Read every value below as a machine-learned estimate of what the stated method would give, not as a calculation or measurement. Some random noise has been added.

Surrogate r²SCAN | ZrPt3 on Si(111) with an interstitial Co atom at the interface (remark: an idealized interface) | dopant segregation energy (positive if the dopant prefers the semiconductor interior to every interface site) | -2.13 eV
With surrogate r²SCAN, the solute segregation energy (energy with the dopant at its preferred interface site less that with it in the semiconductor) for C occupying one Si site at the Er/Si(110) interface (remark: an idealized interface) is -1.12 eV.
The table lists the surrogate r²SCAN dopant segregation energy (best interface site relative to the semiconductor interior, negative if the interface is preferred) for a substitutional As atom at the interface of Si(100) with an overlayer of Pt3Sn (remark: an idealized interface) as -1.0 eV.
Q: What is the surrogate r²SCAN minimum segregation energy (interface minus semiconductor interior, at the most favourable site) for the Sb_Ge substitutional defect in the interfacial region of Ni2Ge/Ge(110) (remark: an idealized interface)? A: -1.3 eV.
With the surrogate r²SCAN functional, the solute segregation energy (energy with the dopant at its preferred interface site less that with it in the semiconductor) for Te on the Si sublattice where Ta5B6 (relaxed from COD 1511648) meets Si(110) (remark: an idealized interface) works out to about -2.2 eV.
For reference, the surrogate r²SCAN dopant segregation energy for Mg at a site normally held by Si at the Si(100) face beneath a layer of W (remark: an idealized interface) is about -2.7 eV.
The interfacial segregation energy (energy at the preferred interface site, taking the semiconductor interior as zero) obtained with surrogate r²SCAN for interstitial S at the Si(100) face beneath a layer of a-Al0.6Si0.4O1.7 (remark: an idealized interface; a learned potential made the glass) is about -2.62 eV.
For the S interstitial at the buried interface of a-Ca0.8Ge0.2O1.2-covered SiGe(100) (remark: an idealized interface; a learned potential made the glass), the interface segregation energy (referenced to the dopant inside the semiconductor, negative if the best interface site attracts it) at the surrogate r²SCAN level of theory is -2.2 eV.
Note that the surrogate r²SCAN bulk-to-interface transfer energy (dopant energy at the best interface site minus that in the semiconductor) for an extra B atom between lattice sites at the interface that Si(110) forms with HfN (rock salt) (remark: an idealized interface) is about -3.9 eV.
The surrogate r²SCAN value of the segregation energy (final minus initial energy as the dopant leaves the semiconductor interior for the best interface site) for the La/Ge(111) interface with substitutional B (remark: an idealized interface) is -1.13 eV.
The energy of segregation (dopant at the optimal interface site minus dopant in the semiconductor) for In on a host lattice site placed at the VN (rock salt)-on-Si(111) interface (remark: an idealized interface), according to surrogate r²SCAN, is about -0.72 eV.
Evaluating the segregation energy per atom (most stable interface position minus a position inside the semiconductor) for the Te_Si substitutional defect at the interface between a-HfO2 and Si(100) (remark: an idealized interface; a learned potential made the glass) with surrogate r²SCAN gives -0.6 eV.
The surrogate r²SCAN value of the bulk-to-interface transfer energy (dopant energy at the best interface site minus that in the semiconductor) for an extra S atom between lattice sites at an interface site in the Sc2Pt (relaxed from COD 2106085)/Si(111) stack (remark: an idealized interface) is -3.42 eV.
